Approximate values from a learned model for real and hypothetical materials (not simulated directly)

LiCuNpSe3 [No. 63], selenium monovacancy (V_Se), at the chemical potential limit most favorable to the defect
functional: ML-r2SCAN with HSE06 band edges
remark: further charges may be stable
formation energy ΔEf with the Fermi level at the center of the bandgap: 2.2 eV

PS glass (atomic ratio P:S = 52:48)
functional: ML-r2SCAN+D3
remark: a learned potential made the glass
estimated E_gap (excl. tail states): 2.2 eV

Cu2CdSnS4 (copper cadmium tin sulfide) [No. 121]
functional: ML-r²SCAN
average linear thermal expansivity at T = 300 K: 9 ×10⁻⁶ K⁻¹

La0.5Bi0.5Al0.75Sc0.25O3/KxAg1−xTaO3 (x = 0.5) heterostructure on SrTiO3(001)
functional: an ML model of a dielectric-dependent hybrid with spin–orbit coupling
remark: this method failed a lab check
barrier height for electrons going from La0.5Bi0.5Al0.75Sc0.25O3 to K0.5Ag0.5TaO3: -0.9 eV

NbV3O4(PO4)4 [Pm]
functional: ML-HSE
estimated E_gap: 2.9 eV

Sc4Se3OCl4 [No. 6]
functional: ML-r2SCAN+D4
formation enthalpy: -2.4 eV atom⁻¹

Ba4Zr3Te10 [No. 82], (112) face
functional: ML-r2SCAN+rVV10
ionization energy: 4.7 eV

B1 potassium iodide (110) grown on rhombohedral lanthanum aluminate (01-12)
functional: ML-r2SCAN+rVV10 with HSE06 band edges
barrier height for holes going from KI to LaAlO3: 0.0 eV

Sr3ZrSe5 [Pmma], Se vacancy
functional: ML-HSE
remark: further charges may be stable
acceptor ionization energy (0/-): 1.9 eV

Pm-3n V3Sb(110) on Cmc21 Ge2ON2(110), fit 2
functional: ML-r2SCAN+rVV10 with HSE06 band edges
remark: this method failed a lab check
n-type Schottky barrier: 1.1 eV

Dy2O2Te (dysprosium oxytelluride) [No. 38]
functional: ML-r²SCAN
bulk elastic modulus: 90 GPa

Mg44.5Al4.4O51.1 glass
functional: ML-r²SCAN
remark: a learned potential made the glass
formation energy E_f: -2.7 eV atom⁻¹